Rough figures, taken from calculations and perturbed at random

Compound, Space group, System, Functional, Remark, Charge-state transition level (3-/5-) referenced to the VBM [eV]
HfO2, Pca21, F on O's site next to a vacancy of Hf, approximate DFT-HSE06, F_O–v_Hf(-5) may not be converged; F_O–v_Hf can rearrange into a lower defect, 6.27